Estimates, from a fitted model

# ML-estimated mean atomic volume [Å³]
ZnSn(SH)<sub>6</sub>, 17.40
Co<sub>3</sub>F<sub>2</sub>Sm [Cmcm], 13.42
ReH12C4BrO4, 10.46
Cs10Pd5I6Cl20, 33.2
CuBr0.92Cl0.08, 23.1
strontium gadolinium rhenium oxide Sr<sub>2</sub>GdReO<sub>6</sub>, 14.05
MnCl2Se2(OF)6, 16.12
KBeO4N, 13.17
Pr<sub>21</sub>Be<sub>4</sub>Bi<sub>18</sub> intermetallic, 30.7
rubidium yttrium gallium fluoride Rb<sub>9</sub>Y<sub>3</sub>GaF<sub>21</sub>, 19.34
Ga<sub>3</sub>P<sub>8</sub>SrY<sub>3</sub>Zn<sub>2</sub>, 21.3
Ba<sub>4</sub>Na<sub>2</sub>Cd<sub>2</sub>BiF<sub>17</sub>, 15.72
C<sub>12</sub>H<sub>16</sub>Cl<sub>3.2</sub>Br<sub>0.8</sub>N<sub>2</sub>O<sub>6</sub>Pd [P-1], 11.50
CsCoB<sub>4</sub>O<sub>6</sub>F<sub>3</sub>, 12.53
AsH11Ge3ClO4, 12.59
zirconium titanium cadmium oxide ZrTiCdO<sub>5</sub>, 12.61